Estimated by a model fitted to DFT

When MoSe₂(0001) (P6₃/mmc)/CaPdF₆(01-12) (R-3) is calculated with surrogate r²SCAN+rVV10, the work of separation is 0.3 J m-2. We ran surrogate r²SCAN+rVV10 on TiAl₃(001) (I4/mmm)/LaCuOS(001) (P4/nmm) (remark: this method failed a lab check: work of separation) and found that its work of separation is 2.96 J m-2. We ran surrogate r²SCAN+rVV10 on NbRu(101) (P4/mmm)/Be(0001) (P6₃/mmc) and found that its work of separation is 4.24 J m-2. We ran surrogate r²SCAN+rVV10 on TiIr₃(111) (Pm-3m)/YB₂(10-11) (P6/mmm) and found that its work of separation is 4.17 J m-2.